Crystal  Symmetry  System  Functional  Remark  Result
cubic Ba$_{2}$MnNbS$_{6}$  No. 225  -  ML-r2SCAN+rVV10  -  estimated bandgap energy 0.00 eV
amorphous SiO$_{2}$–Y$_{2}$O$_{3}$–MgO (63.7 mol% SiO$_{2}$, 27.4 mol% Y$_{2}$O$_{3}$, 8.9 mol% MgO)  -  -  ML-HSE  a learned potential made the glass  estimated energy gap including band tails 5.68 eV
hexagonal NiPt$_{4}$B  No. 191  -  ML-r²SCAN  -  formation enthalpy -0.12 eV/atom
(11-23) rhombohedral Mg$_{2}$ZnTeO$_{6}$ surface  No. 146  from the bulk band edges  ML-r²SCAN  -  E$_{vac}$ − E$_{VBM}$ 7.36 eV